melt-quenched amorphous Ge69Te11As20 by ML-r²SCAN+rVV10 (remark: a learned potential made the glass) → E-modulus 57 GPa
melt-quenched amorphous Si56C44 (ρ = 2.449 g/cm³) by ML-r²SCAN+rVV10 (remark: a learned potential made the glass) → E-modulus 191 GPa